Machine-learning estimates, not calculations

surrogate HSE06 gives Be in place of one Hf atom paired with C substituting for O in o-HfO2 [Pca21] a binding energy (positive if they attract) (between neutral defects) of 6.04 eV.

estimated HSE06 gives Si in place of one B atom beside a F atom occupying a N site in hexagonal BN a binding energy (positive if they attract) (Fermi level at the conduction band's bottom) of 2.04 eV.

surrogate HSE06 gives O at a S site next to a Se_S substitution in bulk 2H-MoS2 a binding energy (positive if they attract) (between neutral defects) of 0.01 eV.

ML-HSE06 gives arsenic in place of one gallium atom paired with hafnium substituting for gallium in InGaZnO4 [P2/m] (an ordered alloy) an energy gain upon As_Ga(0) + Hf_Ga(+1) → As_Ga–Hf_Ga(+1) of 0.28 eV.

ML-predicted HSE06 gives a nearest-neighbor pair of titanium at an aluminum site and tin in place of one aluminum atom in alpha-Al2O3 a binding energy evaluated at the valence band's top of -0.4 eV.

ML-predicted HSE06 predicts that a complex of Mg replacing a C atom and O replacing a Si atom in 3C-SiC has a binding energy for all-neutral constituents of 4.46 eV.

ML-predicted HSE06 predicts that W occupying one Al site immediately neighbouring B occupying one Al site in w-AlN has a binding energy (Fermi level at the conduction band's bottom) of 0.55 eV.

ML-predicted HSE06 predicts that a Si_Ga substitution paired with a beryllium interstitial in wurtzite GaN has a E_B (neutral) of -0.2 eV.

estimated HSE06 predicts that Te on O's site next to interstitial O in quartz (SiO2) [P3221] has a binding energy (attraction positive) for Te_O(+1) + O_i(+1) → Te_O–O_i(+2) of 3.28 eV.

ML-HSE06 gives a complex of interstitial F and an extra, interstitial N atom in hafnon, HfSiO4 a fixed-charge binding energy for F_i(-1) + N_i(0) → F_i–N_i(-1) of 0.61 eV.

ML-predicted HSE06 gives the Ca_Ga-Mg_Ga pair in beta-Ga2O3 a complex binding energy with E_F at the host's own trapped hole's level of 0.57 eV.